Surrogate-model predictions

Formula	System	Functional	Equilibrium binding energy at the conduction band's bottom [eV]
wurtzite ZnO	Cl on O's site next to Sc on Zn's site	surrogate HSE06	-0.75